Values estimated by a neural network:

When PtV on amorphous HfO2 is calculated with ML-r²SCAN (remark: a learned potential made the glass; this method failed a lab check), the gate electrode EWF is 4.22 eV.
When the InGaAs (In content 87.5%)/InP heterojunction on a (001) GaSb substrate is calculated with ML-HSE06+SOC (remark: this method failed a lab check), the valence band offset of In0.875Ga0.125As with respect to InP is 0.27 eV.
We ran ML-r²SCAN on IrV3Te8 (space group #5) and found that its bulk elastic modulus is 24.7 GPa.
When Mg7Zn2As2Se6 (space group #164) is calculated with ML-r²SCAN, the electronic dielectric permittivity ε_el (r2SCAN meta-GGA) is 7.12.